Estimated by a model fitted to DFT

[ML-r2SCAN+rVV10] LaSn3 (110) on a MgPd (110) substrate: interface separation energy = 1.7 J/m^2
[ML-r2SCAN+rVV10] Sc5Si3 (10-10) on a MoP (0001) substrate: interface separation energy = 4.38 J/m^2
[ML-r2SCAN+rVV10] TaNi2 (110) on a Ga (001) substrate: interface separation energy = 3.19 J/m^2
[ML-r2SCAN+rVV10] Al (110) on a GdScO3 (110) substrate (remark: this method failed a lab check: work of separation): interface separation energy = 1.47 J/m^2
[ML-r2SCAN+rVV10] Co2Si (100) on a NbPd3 (001) substrate: interface separation energy = 5.11 J/m^2
[ML-r2SCAN+rVV10] PrOCl (001) on a BP (100) substrate: interface separation energy = 0.27 J/m^2
[ML-r2SCAN+rVV10] R3m NiS(10-11) on P41212 SiO2(101) (remark: this method failed a lab check: work of separation): interface separation energy = 1.79 J/m^2
[ML-r2SCAN+rVV10] P-3m1 Ni2In3(0001) on Pm-3m NbRh3(100): interface separation energy = 3.15 J/m^2
[ML-r2SCAN+rVV10] NdTe (100) on a monoclinic ZrO2 (110) substrate (remark: this method failed a lab check: work of separation): interface separation energy = 1 J/m^2
[ML-r2SCAN+rVV10] CoSn2 (110) on a ScS (100) substrate: interface separation energy = 1.13 J/m^2
[ML-r2SCAN+rVV10] Ce (001)/LiCl (110) stack (remark: this method failed a lab check: a work of adhesion's change between two substrates): work of interfacial separation per unit area = 0.6 J/m^2
[ML-r2SCAN+rVV10] MoB (001) on a Ba2PbO4 (001) substrate (remark: this method failed a lab check: work of separation): interface separation energy = 2.01 J/m^2
[ML-r2SCAN+rVV10] Nb5Ge3 (110) on a Mo3Te4 (01-12) substrate: interface separation energy = 1.96 J/m^2
[ML-r2SCAN+rVV10] Ir (110) on a RuTe2 (110) substrate (remark: this method failed a lab check: work of separation): interface separation energy = 3.08 J/m^2
[ML-r2SCAN+rVV10] ZrSi2 (021) on an AgYTe2 (101) substrate (remark: this method failed a lab check: work of separation): interface separation energy = 0.99 J/m^2
[ML-r2SCAN+rVV10] SmSI (0001) on an AgCuS (010) substrate: interface separation energy = 0.19 J/m^2
[ML-r2SCAN+rVV10] Mo (111) on a MgTe (10-10) substrate (remark: this method failed a lab check: work of separation): interface separation energy = 1.84 J/m^2
[ML-r2SCAN+rVV10] Bi4Se3 (0001) on a ScB2 (0001) substrate: interface separation energy = 2.89 J/m^2
[ML-r2SCAN+rVV10] Ti (0001)/diamond-type C (111) stack (remark: this method failed its lab check): work of interfacial separation per unit area = 3.52 J/m^2
[ML-r2SCAN+rVV10] Rh(001) on Hf-ended SrHfO3(010) (orthorhombic perovskite structure) (remark: this method failed a lab check: a work of adhesion's change between two substrates): work of interfacial separation per unit area = 1.73 J/m^2
[ML-r2SCAN+rVV10] SrCO3 (101) on a NiSi3P4 (100) substrate: interface separation energy = 0.64 J/m^2
[ML-r2SCAN+rVV10] Rh (001)/NiGe (011) stack (remark: this method has passed no lab check, and failed one on pairs that react): work of interfacial separation per unit area = 3.73 J/m^2
[ML-r2SCAN+rVV10] Fe (111) on an AlNbO4 (001) substrate (remark: this method failed a lab check: work of separation): interface separation energy = 1.22 J/m^2
[ML-r2SCAN+rVV10] CaHBr (001) on a trigonal Si3N4 (10-10) substrate: interface separation energy = 0.41 J/m^2
[ML-r2SCAN+rVV10] ZrSiS (001) on an In2S3 (001) substrate (remark: this method failed a lab check: work of separation): interface separation energy = 0.35 J/m^2
[ML-r2SCAN+rVV10] Co2MnSi (111) on a Nb3B2 (100) substrate: interface separation energy = 4.91 J/m^2
[ML-r2SCAN+rVV10] P42/mnm TaO2(100) on P6/mmm LaCu2(0001): interface separation energy = 1.55 J/m^2
[ML-r2SCAN+rVV10] Ta2Se (001) on a Cu2ZnGeS4 (001) substrate (remark: this method failed a lab check: work of separation): interface separation energy = 0.44 J/m^2
[ML-r2SCAN+rVV10] Pd2Ge (10-10) on a SrTl (110) substrate: interface separation energy = 2.26 J/m^2
[ML-r2SCAN+rVV10] Sn (101) on a SrSn (001) substrate: interface separation energy = 1.15 J/m^2
[ML-r2SCAN+rVV10] rhombohedral Ga2O3 (01-12) on a SrSi6N8 (010) substrate: interface separation energy = 2.26 J/m^2
[ML-r2SCAN+rVV10] Ag3Sn (100) on a TiAlN2 (001) [rock salt (100)] substrate: interface separation energy = 1.65 J/m^2